We used a machine-learned model to estimate what the named method would give for every value below; these are not calculations or measurements. Some random noise has been added.

System: X1 oxyorthosilicate-structured La2SiO5(-101) covered first with 8.3e14 C atoms per square centimetre and then with TiAl(101) (remark: this method failed a lab check: a work of adhesion's change between two substrates); functional: ML-predicted r²SCAN+rVV10; relaxed adhesion energy (work per area to split the interface, minimized over which surface keeps the impurity): 1.2 J/m^2.
In the case of the W(110)/V-terminated A15-structured V3Si(001) stack with 1/2 ML of O between the layers (remark: not checked against measurements), the relaxed work of separation (impurity left on the energetically preferred surface) from ML-predicted r2SCAN is 2.5 J/m^2.
If ML-predicted r2SCAN is used for the Ca(111)/N-terminated ε-Fe2N-structured Ta2N(11-21) stack with 0.38 ML of Cr between the layers (remark: not checked against measurements), the resulting relaxed work of separation is 1.9 J/m^2.
ML-predicted r²SCAN+rVV10 | an interface holding C at a coverage of 1/2 ML between Sc(0001) and In2O3(110) (bixbyite type) (remark: this method failed a lab check: a work of adhesion's change between two substrates) | relaxed work of separation (impurity left on the energetically preferred surface) | 5.6 J/m^2
The short answer is that the ML-predicted r2SCAN separation energy per unit area (after relaxation, impurity kept on the side that minimizes the energy) for Rh(111) deposited over 10.4 H atoms per square nanometre on olivine-structured BeAl2O4(100) (remark: not checked against measurements) is 0.9 J/m^2.
Property: relaxed separation work; system: Cu(001) on rhombohedral oxyfluoride-structured YOF(0001) with an amount of H equivalent to 0.42 ML where the two meet (remark: not checked against measurements); ML-predicted r2SCAN value: 0.33 J/m^2.
Applied to an overlayer of W(110) on rock salt-structured HfN(110) with 9.2 atoms/nm² of Cl at the buried interface (remark: this method has passed no lab check, and failed one on pairs that react), ML-predicted r²SCAN+rVV10 gives the relaxed work of separation (cost per unit area of detaching the film, with the impurity on the more favourable face) as about 1.25 J/m^2.
The ML-predicted r²SCAN+rVV10 relaxed film-substrate work of separation for an overlayer of Mo(110) on β-YF3-structured YF3(010) with O at 4.8 atoms per nm² at the buried interface (remark: this method failed a lab check: a work of adhesion's change between two substrates) is 0.9 J/m^2.
Modelling HfO2(110) (polar orthorhombic hafnia type) covered first with F impurities at 2.1e14 cm⁻² and then with TiAl(101) (remark: not checked against measurements) with ML-predicted r2SCAN, one finds that the relaxed work of adhesion is 1.6 J/m^2.
For the Tl(0001)/ζ-Fe2N-structured W2C(101) stack with 6.3 atoms/nm² of B between the layers (remark: this method has passed no lab check, and failed one on pairs that react), the relaxed adhesion energy (work per area to split the interface, minimized over which surface keeps the impurity) at the ML-predicted r²SCAN+rVV10 level of theory is 1.3 J/m^2.
For the interfacial work of separation (both surfaces relaxed, impurity retained by the one that binds it more strongly) of the Au(001)-on-GeO2(100) (rutile type) interface carrying 2/3 ML of Cl (remark: this method failed a lab check: a work of adhesion's change between two substrates), ML-predicted r²SCAN+rVV10 yields about 0.5 J/m^2.
Note that the ML-predicted r2SCAN work of separation after relaxation for Pt(111) on rutile-structured RuO2(100) with Al at a coverage of 0.80 ML trapped beneath the film (remark: not checked against measurements) is about 3.4 J/m^2.
The ML-predicted r2SCAN work of separation (relaxed, with the impurity staying on whichever surface gives the lower energy) for the interface between Ni(001) and HfO2(-111) (baddeleyite type) containing Mn at 4.6 atoms per nm² (remark: not checked against measurements) is about 1.3 J/m^2.
According to ML-predicted r2SCAN, the impurity-modified work of separation for Ir(001) on bismite-structured Bi2O3(010) with O impurities at 2.5e14 cm⁻² where the two meet (remark: not checked against measurements) equals about 0.6 J/m^2.
Here the film-substrate work of separation (including relaxation, with the impurity remaining on the surface where it is more stable) for a layer of Cr(110) on a substrate of ZrO2(111) (baddeleyite type) with Cl at a coverage of 0.38 ML sandwiched between them (remark: not checked against measurements) is given by ML-predicted r2SCAN as 0.07 J/m^2.
The table lists the ML-predicted r²SCAN+rVV10 relaxed separation energy per unit area for Cr(110) on rock salt-structured VC(110) with 11.0 atoms of F per square nanometre where the two meet (remark: this method has passed no lab check, and failed one on pairs that react) as about 1.4 J/m^2.
In ML-predicted r2SCAN, the relaxed work of separation (impurity left on the energetically preferred surface) associated with the NiAl(110)/B-terminated aluminium diboride-structured ZrB2(0001) junction incorporating 6.9 S atoms per square nanometre (remark: not checked against measurements) is 0.5 J/m^2.
